Compound, Space group, Case, Functional, Remark, Acceptor ionization energy (0/−) [eV]
NaSbH2Cl8, P-1, Na vacancy (V_Na), ML-HSE06, further charges may be stable, 1.13
CdAl4As4Se, R3m, As vacancy (V_As), ML-HSE06, further charges may be stable, 1.53
Ga2SbSe4, P4/nnc, H interstitial (H_i), ML-r2SCAN+rVV10 with HSE06 band edges, further charges may be stable, 1.42
TlP4, P-1, Si on P's site, ML-r2SCAN with HSE06 band edges, further charges may be stable, 0.06
Mg3ZnO4, P-43m, Co on Mg's site, ML-r2SCAN with HSE06 band edges, further charges may be stable, 4.82
BP, F-43m, Be on B's site, ML-r2SCAN with HSE06 band edges, further charges may be stable, 0.15
Tl2InF9, P1, Co substitutional on In (Co_In), ML-r2SCAN with HSE06 band edges, further charges may be stable, 3.39
Rb4Th2(P2Se6)3, P-1, C on Se's site, ML-r2SCAN+rVV10 with HSE06 band edges, further charges may be stable, 1.29
La3ZnAlS7, P63, N substitutional on S (N_S), ML-DD-RSH-CAM, further charges may be stable, 0.93
calcium oxide, Fm-3m, Ni substitutional on Ca (Ni_Ca), ML-HSE06, further charges may be stable, 3.76
CdGeSbP, Cc, Ac substitutional on Cd (Ac_Cd), ML-DD-RSH-CAM, further charges may be stable, 0.88
GaF3, R-3c, interstitial H, ML-r2SCAN with HSE06 band edges, further charges may be stable, 6.60
kappa-alumina, -, Mg substitutional on Al (Mg_Al), ML-r2SCAN with HSE06 band edges, further charges may be stable, 1.81
magnesium gallate, P4122, Bi substitutional on Mg (Bi_Mg), ML-DD-RSH-CAM, further charges may be stable, 6.21
silicon diselenide, P21/c, F substitutional on Se (F_Se), ML-HSE06, further charges may be stable, 2.04
MgAl2C2, P-3m1, B substitutional on C (B_C), ML-HSE06, further charges may be stable, 0.50
Cu2HgSiTe3S, Cm, Te vacancy (V_Te), ML-HSE06, further charges may be stable, 0.62
ordered ZnTe0.75S0.25, P-43m, S-on-Zn antisite defect (S_Zn), ML-DD-RSH-CAM, further charges may be stable, 1.33
RaSr2La6O12, Pmn21, Sr on La's site, ML-r2SCAN with HSE06 band edges, further charges may be stable, 0.76
BaSe2F10, C2/c, interstitial F (F_i), ML-HSE06, further charges may be stable, 2.51
CaGa2As2, R-3m, Mg substitutional on As (Mg_As), ML-r2SCAN with HSE06 band edges, further charges may be stable, 0.02
ZnGa2SiAs4, I-42m, Al substitutional on Si (Al_Si), ML-r2SCAN with HSE06 band edges, further charges may be stable, 0.01
sodium metaphosphate, P-1, N substitutional on O (N_O), ML-HSE06, further charges may be stable, 2.48
calcium nitride, Im-3, Li substitutional on Ca (Li_Ca), ML-DD-RSH-CAM, further charges may be stable, 0.99